Surrogate-model predictions for real and hypothetical materials.

We ran ML-DFT (r2SCAN) on Cu<sub>2</sub>Mg<sub>3</sub>S<sub>4</sub> [P4<sub>2</sub>/nmc] and found that its electronic permittivity by r2SCAN is 5.4. When ZnGaON [Pca2<sub>1</sub>] is calculated with ML-DFT (r2SCAN), the electronic permittivity is 4.8. We ran ML-DFT (r2SCAN) on barite-type rubidium perchlorate and found that its electronic permittivity is 2.2. We ran ML-hybrid DFT (HSE06) on CuAl<sub>3</sub>TeS<sub>4</sub> [P1] and found that its electronic permittivity is 5.4. When vanadium pentoxide [Pnma] is calculated with ML-DFT (r2SCAN), the electronic permittivity is 4.8. We ran ML-r²SCAN and r²SCAN+rVV10 on Zn3YLaK2Te7 [No. 148] and found that its electronic permittivity is 6.5. We ran ML-DFT (r2SCAN) on Cu<sub>7</sub>Ti<sub>4</sub>Ge<sub>3</sub>O<sub>21</sub> [R3] and found that its electronic permittivity by r2SCAN is 5.4. We ran ML-DFT (r2SCAN) on Ca<sub>2</sub>Ag<sub>2</sub>SeSF<sub>2</sub> [P4mm] and found that its electronic permittivity is 5.2. We ran ML-hybrid DFT (HSE06) on barium orthovanadate [P-1] and found that its electronic permittivity is 3.3. We ran ML-DFT (r2SCAN) on BaCd<sub>2</sub>S<sub>3</sub> [Immm] and found that its electronic permittivity is 6.1. When MnW(DyO<sub>4</sub>)<sub>2</sub> [P2<sub>1</sub>/m] is calculated with ML-hybrid DFT (HSE06), the electronic permittivity is 5.0. We ran ML-DFT (r2SCAN) on SiGa<sub>2</sub>PS<sub>2</sub> [I-4m2] and found that its electronic permittivity by r2SCAN is 7.0. We ran ML-hybrid DFT (HSE06) on Tl9Bi2Ru2F24 [Iba2] and found that its electronic permittivity is 3.2. We ran ML-DFT (r2SCAN) on NaSnP<sub>2</sub>S<sub>6</sub> [P-1] and found that its electronic permittivity is 6.0. We ran ML-r²SCANh on Zn8O7S [F-43m] and found that its electronic permittivity is 4.1. When Na<sub>2</sub>AsSbSe<sub>4</sub> [C2] is calculated with ML-DFT (r2SCAN), the electronic permittivity is 9.